Estimated by a model fitted to DFT

| compound | space group | case | method | remark | result |
|---|---|---|---|---|---|
| α-Al2O3 | R-3c | Ca on Al's site next to Hf on Al's site | surrogate HSE06 | shallow levels aren't counted | E(+1/+2) - E_VBM 0.31 eV |
| rhombohedral LaAlO3 | R-3c | Mg on Al's site next to Zr on La's site | ML-estimated HSE06 | shallow levels aren't counted | E(0/+1) - E_VBM 0.26 eV |
| cubic Y₂O₃ | Ia3̄ | complex of a substitutional In impurity at the Y site and a substitutional N impurity at the O site | ML-HSE06 | shallow levels aren't counted | E(−1/0) - E_VBM 2.47 eV |
| diamond-cubic Ge | - | complex of substitutional Au and substitutional N | ML-HSE06 | shallow levels aren't counted | E(−2/−1) - E_VBM 0.67 eV |